ZnTi4N2S [P-6m2] | ML-r2SCAN | phonon-limited resistivity at 300 K: 52 μΩ cm
a-Sc0.59Ta0.31P0.1O1.91 | ML-r2SCAN with HSE06's shift (remark: a learned potential made the glass; this method failed a lab check) | predicted Tauc gap: 5.08 eV
ZnSnP2(110) (I-42d) with a ZrO2(101) (P42/nmc) overlayer | ML-r2SCAN+rVV10 (remark: this method failed a lab check) | work of separation: 0.88 J/m²
TlSbTe2(10-14) (R-3m)/Ta2O5(110) (C2/c) heterojunction | ML-r2SCAN+rVV10 with HSE06 band edges | valence offset (film less substrate): 3.04 eV
amorphous Si64Sr27Mg9 oxide | ML-r2SCAN (remark: a learned potential made the glass) | formation energy: -3.05 eV/atom
intermetallic NbNiCo [P42/mnm], Vac_Ni^× center, at the Ni-rich extreme | ML-r2SCAN | formation energy: 2.07 eV
NaClO3 [R3m] | ML-r2SCAN | electron effective mass: 1.37 electron masses
IrGe on GaP(001) | ML-r2SCAN | interface energy: 0.95 J/m²
Cs3Mg2F7 [I4/mmm] | ML-r2SCAN | shear modulus: 22.1 GPa
Nb(110) on Sb2O3(100) | ML-r2SCAN+rVV10 with HSE06 band edges | electron barrier: 1.00 eV
Sc3Cr3Cu8B4O20 [P-3m1] | ML-r2SCAN+U | hole mass: 7.7 m_e
Ta4GaSi (tantalum gallium silicide) [P4/mcc] | ML-r2SCAN | shear modulus: 132 GPa
intermetallic ZnAg8Al4 [I4/mmm], Vac_Al^× center, at the Al-rich extreme | ML-r2SCAN | formation energy: 0.64 eV
film of V3Os on amorphous ZrO2 | ML-r2SCAN (remark: a learned potential made the glass) | unrelaxed work of separation: 3.53 J/m²
Al19InAsC15N4 [P3m1], (11-20) surface | ML-r2SCAN | ionization energy: 4.40 eV
FeB2 [Pmmn], Fe migration by the vacancy mechanism, path: the easiest | ML-r2SCAN on a learned potential's paths | migration barrier: 2.87 eV